Calculated results with some random noise added

When an extra, interstitial H atom paired with an extra, interstitial N atom in monoclinic HfO2 is calculated with approximate HSE06 (remark: H_i–N_i can rearrange into a lower defect; N_i can rearrange into a lower defect), the energy released by the reaction H_i(+1) + N_i(-1) → H_i–N_i(0) is 0.71 eV.